Note: every value here is a machine-learned estimate of the named method's result; none was calculated or measured. Some random noise has been added.

The short answer is that the estimated r2SCAN+rVV10 relaxed work of separation (cost per unit area of detaching the film, with the impurity on the more favourable face) for the interface between Fe(110) and NiGe(210) (MnP structure) containing O at an areal density of 4.0 nm^-2 (remark: this method has passed no lab check, and failed one on pairs that react) is 1.99 J/m².
Turning to the Bi_Si substitutional defect at the Si(111) face beneath a layer of Hf5Ge3 (Mn5Si3 type) (remark: an idealized interface), the estimated r2SCAN segregation energy per dopant atom amounts to about -1.0 eV.
The bulk-to-interface segregation energy obtained with estimated r2SCAN for In occupying one Si site at the interface of V2B3 (relaxed from COD 1510956) on Si(001) (remark: an idealized interface) is -1.7 eV.
For the Be_Ge substitutional defect at the interface of In on Ge(111) (remark: an idealized interface), the solute segregation energy (energy with the dopant at its preferred interface site less that with it in the semiconductor) expected from estimated r2SCAN is -0.1 eV.
According to estimated r2SCAN, the interface segregation energy (lowest-energy interface site minus semiconductor bulk site) for the Pd_i defect at the interface of Si(111) with an overlayer of Fe3Si (D03) (remark: an idealized interface) equals -1.70 eV.
For the segregation energy per dopant atom for C at a site normally held by Si sitting between the WGe2 (MoSi2 type) film and the Si(111) surface (remark: an idealized interface), the estimated r2SCAN value is -0.38 eV.
For reference, the estimated HSE06 binding energy (cost of moving the two defects far apart, all species neutral) for the first-neighbour pair formed by an interstitial H atom and an interstitial Mn atom in Ge is about 2.0 eV.
Estimated r2SCAN+rVV10 puts the film-substrate work of separation (including relaxation, with the impurity remaining on the surface where it is more stable) for a layer of Al(001) on a substrate of C49-type TiSi2(001) with C impurities at 1.4e15 cm⁻² sandwiched between them (remark: this method has passed no lab check, and failed one on pairs that react) at 1.5 J/m².
